According to ML-r2SCAN with HSE06's shift, Ge–As–Te–Se glass (22 at.% Ge, 5 at.% As, 37 at.% Te and 36 at.% Se) (remark: a learned potential made the glass; this method failed a lab check) has an estimated E_Tauc of 1.0 eV.
According to ML-r2SCAN+rVV10, boron phosphorus oxide glass (P/(B+P) = 0.22) (remark: a learned potential made the glass) has a ΔE_f of -2.5 eV/atom.
According to an ML model of the study of a defect (r2SCAN, against HSE06's band edges), Sb incorporated on the O sublattice in Ga2O3 in C2/m (remark: further charges may be stable) has a defect formation energy E_f (E_F at midgap, most favorable chemical potentials) of 3.3 eV.
At the ML-r2SCAN+rVV10 level, TiN (001) on top of Mo2B (101) (remark: this method failed a lab check) shows a work of separation of 2.9 J/m^2.